A fitted model's guesses for materials that may not exist (not simulated directly).

[ML-r2SCAN with HSE06 band edges] dinickel phosphide–In2AsP(001) interface (remark: this method failed a lab check): n-type Schottky barrier height = 0.0 eV
[ML-r2SCAN with HSE06 band edges] Ta2B on SiGe(001) (remark: this method failed a lab check): n-type Schottky barrier height = 0.6 eV